Estimates, from a fitted model

# ML-estimated dielectric constant ε_∞; ML-estimated total thermal conductivity [W/(m K)]; ML-estimated highest phonon frequency [cm⁻¹]; ML-estimated formation enthalpy [eV/atom]
CeCo4P12: 21 13.2 483 -0.64
FeTe₂O₁₀: 4.1 5.3 936 -0.84
La₃PrBr₁₂ (lanthanum praseodymium bromide): 3.9 0.63 178 -2.33
BaCu₂(BO₃)₂: 3.3 3.74 1330 -2.17
In₀.₅₃₉Ta₀.₇₅Mo₂.₂₅Te₄ (indium tantalum molybdenum telluride): 15 1.71 277 -0.35
Pb₀.₈₈Sn₀.₁₂Se (lead tin selenide) (Fm3̄m): 25 1.28 50.6 -0.49
SrGa₂N₂O₇: 2.7 1.52 1354 -1.48
Na₃Cu₈S₆ (sodium copper sulfide): 7.2 1.99 307 -0.56
Eu₂ZnO₄ (europium zinc oxide): 4.3 4.43 582 -2.94
Li2RbMnIBr4: 3.0 0.59 298 -1.56
Ca₂EuP₂ (calcium europium phosphide): 7.8 3.44 252 -1.39
Tl₂GeO₅: 4.7 3.05 819 -1.21
MnSm1.6Gd0.4Se4: 8 1.07 229 -1.73
SrSi₄Ni₃O₁₂: 3.0 3.49 1060 -2.62
NBr3: 4.7 1.33 793 0.20
Nb2Se2O11: 4.0 3.99 1024 -1.70